Estimated by a model fitted to DFT

{"formula": "wurtzite AlN", "sg": "P63mc", "case": "complex of the N vacancy and a vacancy on the N site", "xc": "ML-estimated HSE06", "fixed-charge binding energy for v_N(0) + v_N(0) → v_N–v_N(0) [eV]": 1.03}
{"formula": "molybdenite (MoS2)", "sg": "P63/mmc", "case": "interstitial K next to an O interstitial", "xc": "surrogate HSE06", "binding energy when E_F lies at the valence band's top [eV]": 0.24}
{"formula": "4H-SiC", "case": "complex of carbon in place of one silicon atom and a nickel atom at an interstitial site", "xc": "ML-HSE06", "pair binding energy at total charge +2 [eV]": 1.08}
{"formula": "orthorhombic Si2N2O", "case": "interstitial Ni atom as a nearest neighbour of B on the Si sublattice", "xc": "ML-HSE06", "stabilization energy of the pair in B_Si(0) + Ni_i(+1) → B_Si–Ni_i(+1) [eV]": 1.69}
{"formula": "HfSiO4", "sg": "I41/amd", "case": "nearest-neighbour configuration of B substituting for Si and the C_O substitutional defect", "xc": "ML-HSE06", "binding energy (attraction positive) for B_Si(-1) + C_O(+1) → B_Si–C_O(0) [eV]": 1.75}
{"formula": "wurtzite GaN", "case": "nearest-neighbour configuration of a single Co interstitial and Mg occupying one Ga site", "xc": "ML-estimated HSE06", "binding energy for Mg_Ga(0) + Co_i(+2) → Mg_Ga–Co_i(+2) [eV]": 1.65}
{"formula": "HfZrO4", "sg": "Pc", "case": "C in place of one O atom next to Si substituting for Zr, an ordered alloy", "xc": "ML-HSE06", "binding energy (positive if they attract) (C_O(+2) + Si_Zr(0) → C_O–Si_Zr(+2)) [eV]": 2.7}
{"formula": "zinc-blende InP", "case": "Ga_In-Se_P complex", "xc": "ML-estimated HSE06", "binding energy in the neutral charge state [eV]": -0.01}
{"formula": "rutile TiO2", "case": "complex of copper in place of one titanium atom and a chlorine interstitial", "xc": "estimated HSE06", "binding energy for E_F pinned at mid-gap [eV]": 0.75}
{"formula": "α-quartz SiO2", "sg": "P3221", "case": "Ba occupying one Si site directly beside Re at a site normally held by Si", "xc": "estimated HSE06", "energy gain upon Ba_Si(-2) + Re_Si(0) → Ba_Si–Re_Si(-2) [eV]": 0.49}
{"formula": "monoclinic HfO2", "sg": "P21/c", "case": "Ta on Hf's site next to interstitial Cu", "xc": "ML-HSE06", "neutral complex dissociation energy [eV]": 0.66}
{"formula": "MgO", "sg": "Fm-3m", "case": "Ga_Mg-Zn_Mg pair", "xc": "ML-estimated HSE06", "binding energy with pair and constituents neutral [eV]": 0.2}
{"formula": "bixbyite In2O3", "sg": "Ia-3", "case": "Be_In-Be_i complex", "xc": "ML-HSE06", "binding energy associated with Be_In(-1) + Be_i(+2) → Be_In–Be_i(+1) [eV]": 1.78}
{"formula": "germanium", "case": "substitutional Si on the Ge site as a nearest neighbour of the In-on-Ge substitution", "xc": "ML-HSE06", "neutral complex dissociation energy [eV]": 0}
{"formula": "beta-Si3N4", "sg": "P63/m", "case": "Sr on Si's site next to Zn on Si's site", "xc": "ML-estimated HSE06", "binding energy for Sr_Si(0) + Zn_Si(-2) → Sr_Si–Zn_Si(-2) [eV]": 0.79}
{"formula": "zinc-blende CdTe", "case": "La_Cd-V_Te complex", "xc": "ML-HSE06", "complex binding energy with E_F at the conduction band's bottom [eV]": 0.51}
{"formula": "zinc-blende GaAs", "case": "Y_Ga substitutional defect adjacent to Sn substituting for Ga", "xc": "surrogate HSE06", "charge-conserving binding energy for Sn_Ga(+1) + Y_Ga(0) → Sn_Ga–Y_Ga(+1) [eV]": -0.01}
{"formula": "rutile SnO2", "case": "Ca on Sn's site next to Ti on Sn's site", "xc": "estimated HSE06", "energy gain upon Ca_Sn(0) + Ti_Sn(+1) → Ca_Sn–Ti_Sn(+1) [eV]": 1.1}
{"formula": "crystalline InGaZnO4, with Ga and Zn ordered in rows", "case": "nearest-neighbor pair of Ti replacing an In atom and a La atom occupying a Ga site", "xc": "ML-predicted HSE06", "energy gain upon La_Ga(+1) + Ti_In(+1) → La_Ga–Ti_In(+2) [eV]": 0.03}
{"formula": "zinc-blende ZnSe", "sg": "F-43m", "case": "Si-on-Zn substitution and the Ga-on-Zn substitution on neighbouring sites", "xc": "surrogate HSE06", "energy gain upon Ga_Zn(+1) + Si_Zn(+2) → Ga_Zn–Si_Zn(+3) [eV]": -0.56}
{"formula": "bixbyite Sc2O3", "case": "nearest-neighbour pair of Zn occupying one Sc site and substitutional P on the O site", "xc": "ML-estimated HSE06", "binding energy in the neutral charge state [eV]": 3.22}
{"formula": "α-Al2O3", "case": "Y on Al's site next to Zr on Al's site", "xc": "surrogate HSE06", "equilibrium binding energy at mid-gap [eV]": 0.19}
{"formula": "cubic BN", "case": "nearest-neighbour configuration of a vacancy left by a missing N atom and Cd occupying one B site", "xc": "ML-HSE06", "charge-neutral pair binding energy [eV]": 7.5}
{"formula": "wurtzite ZnO", "sg": "P63mc", "case": "N at an interstitial site in the first coordination shell of a single Ni interstitial", "xc": "ML-HSE06", "energy lowering upon pairing, N_i(0) + Ni_i(+1) → N_i–Ni_i(+1) [eV]": 1.09}
{"formula": "beta-Ga2O3", "sg": "C2/m", "case": "F on O's site next to interstitial Li", "xc": "ML-estimated HSE06", "complex binding energy with E_F at the host's own trapped hole's level [eV]": -0.39}
{"formula": "zinc-blende GaP", "sg": "F-43m", "case": "extra Ga atom between lattice sites adjacent to a single H interstitial", "xc": "ML-predicted HSE06", "energy released by the reaction Ga_i(+1) + H_i(0) → Ga_i–H_i(+1) [eV]": 1.55}
{"formula": "hexagonal La2O3", "case": "nearest-neighbour pair of the Be_La substitutional defect and Al on the La sublattice", "xc": "ML-estimated HSE06", "energy lowering upon pairing, Al_La(-1) + Be_La(-2) → Al_La–Be_La(-3) [eV]": 0.23}
{"formula": "zircon, ZrSiO4", "case": "Fe_Si substitutional defect in the first coordination shell of a single Sr atom replacing Zr", "xc": "estimated HSE06", "binding energy when E_F lies at the valence band's top [eV]": 0.19}
{"formula": "diamond", "case": "O_C-Mn_i complex", "xc": "ML-estimated HSE06", "fixed-charge binding energy (q = 0) [eV]": 5.4}
{"formula": "zinc-blende Si0.5Ge0.5", "case": "complex of substitutional Sn on the Ge site and substitutional vanadium on the Si site, chemically ordered alloy", "xc": "ML-predicted HSE06", "pair binding energy for neutral pair from neutral constituents (isolated defects minus complex) [eV]": 0.22}
{"formula": "CuAu-type InGaAs2", "case": "substitutional W on the Ga site in the first coordination shell of the K interstitial, an ordered alloy", "xc": "ML-predicted HSE06", "binding energy for W_Ga(+1) + K_i(+1) + 2 e⁻ → W_Ga–K_i(0) [eV]": -0.13}
{"formula": "cubic CaF2", "case": "nearest-neighbour pair of one Li atom in an interstitial position and Mn on the Ca sublattice", "xc": "ML-HSE06", "reaction energy gain for Mn_Ca(-1) + Li_i(-1) → Mn_Ca–Li_i(-2) [eV]": 1.23}